Machine-learning estimates, not calculations

compound  method  remark  work of separation [J/m²]
indium (001) (I4/mmm) on top of NdHg (111) (Pm-3m)  ML-predicted r2SCAN+rVV10  -  1.7
Fm-3m ZrC(100) on Pnma P2O5(100)  ML-predicted r2SCAN+rVV10  this method failed a lab check: work of separation  0.4
Hf5Ge3 (10-11) (P63/mcm) on top of nickel subsulfide (21-31) (R32)  ML-predicted r2SCAN+rVV10  -  3.3
lead selenide (111) (Fm-3m) on top of cesium oxide (0001) (R-3m)  ML-predicted r2SCAN+rVV10  -  0.4
titanium monoxide (20-1) (C2/m) on top of copper aluminum ditelluride (001) (I-42d)  ML-predicted r2SCAN+rVV10  this method failed a lab check: work of separation  1.2
lithium iodide (110) (Fm-3m) on top of CaMg2Bi2 (0001) (P-3m1)  ML-predicted r2SCAN+rVV10  -  0.4
calcium fluoride (111) (Fm-3m) on top of Ca3GeO (110) (Imma)  ML-predicted r2SCAN+rVV10  -  0.9
Pm-3m AuZn(100) on Fm-3m HfN(100)  ML-predicted r2SCAN+rVV10  -  2.5
yttrium diboride (10-11) (P6/mmm) on top of yttrium oxyfluoride (01-12) (R-3m)  ML-predicted r2SCAN+rVV10  this method failed a lab check: work of separation  1.2
Pt2Ge3 (201) (Pnma) on top of PtAl (100) (P213)  ML-predicted r2SCAN+rVV10  -  2.3
Co2MnAl (100) (Fm-3m) on top of tin diselenide (0001) (P-3m1)  ML-predicted r2SCAN+rVV10  this method failed a lab check: work of separation  2.5
LuIr2 (111) (Fd-3m) on top of CdZnTe2 (001) (P-4m2) [zincblende (100)]  ML-predicted r2SCAN+rVV10  this method failed a lab check: work of separation  1.9
nickel(II) sulfide (02-21) (R3m) on top of beryllium telluride (110) (F-43m)  ML-predicted r2SCAN+rVV10  this method failed a lab check: work of separation  0.7
ζ-Fe2N-structured ditungsten carbide (101)/silver (001) interface  ML-predicted r2SCAN+rVV10  this method has passed no lab check, and failed one on pairs that react  2.6
dirhodium phosphide (110) (Fm-3m) on top of cobalt (111) (Fm-3m)  ML-predicted r2SCAN+rVV10  -  3.4
Pt(001) on Mg-ended KMgF3(001) (cubic perovskite structure)  ML-predicted r2SCAN+rVV10  this method failed a lab check: a work of adhesion's change between two substrates  0.6
Ba2NF (0001) (R-3m) on top of Ba2HfS4 (110) (I4/mmm)  ML-predicted r2SCAN+rVV10  -  1
Ag3Sn (001) (Pmmn) on top of lanthanum bismuthide (100) (Fm-3m)  ML-predicted r2SCAN+rVV10  -  1.2
Pnma NiSi(011) on P-3m1 PtSe2(0001)  ML-predicted r2SCAN+rVV10  -  1
Pm-3m PrB6(111) on R-3m Sr3V2O8(0001)  ML-predicted r2SCAN+rVV10  this method failed a lab check: work of separation  0.9
palladium monotelluride (0001) (P63/mmc) on top of platinum silicide (101) (Pnma)  ML-predicted r2SCAN+rVV10  -  2.5
bismuth selenide (0001) (R-3m) on top of barium tungstate (101) (I41/a)  ML-predicted r2SCAN+rVV10  -  0.3
copper (100) (Fm-3m) on top of potassium iodide (100) (Fm-3m)  ML-predicted r2SCAN+rVV10  this method failed a lab check: work of separation  0.5
aluminum phosphide (110) (F-43m) on top of copper germanium selenide (010) (Cc)  ML-predicted r2SCAN+rVV10  -  1.8
zircon-structured scandium phosphate (100)/lanthanum (111) interface  ML-predicted r2SCAN+rVV10  this method failed a lab check: a work of adhesion's change between two substrates  1.2
F-43m InSb(110) on Fm-3m CsH(100)  ML-predicted r2SCAN+rVV10  -  0.2
Gd2BiO2 (101) (I4/mmm) on top of hafnium digermanide (010) (Cmcm)  ML-predicted r2SCAN+rVV10  -  1.7
Ru7B3 (11-20) (P63mc) on top of lead (111) (Fm-3m)  ML-predicted r2SCAN+rVV10  -  2.7
copper indium diselenide (101) (I-42d) on top of Sr3BiN (110) (Pm-3m)  ML-predicted r2SCAN+rVV10  -  1
strontium oxide (100) (Fm-3m) on top of lutetium niobate (110) (C2/c)  ML-predicted r2SCAN+rVV10  -  1
titanium aluminide (101) (P4/mmm) on top of cobalt (10-10) (P63/mmc)  ML-predicted r2SCAN+rVV10  -  4.6
Fm-3m TaC(100) on P21/m HfSe3(101)  ML-predicted r2SCAN+rVV10  this method failed a lab check: work of separation  1